Machine-learning estimates, not calculations

* cubic diamond (C), Mg substituting for C next to Sb replacing a C atom: estimated HSE06 (remark: shallow levels aren't counted) energy of the +1/0 transition above the valence band top 3.18 eV
* 4H-SiC, In on the C sublattice and the Sn-on-C substitution on neighbouring sites: ML-predicted HSE06 (remark: shallow levels aren't counted) location of ε(+3/+2) above the valence band edge 0.07 eV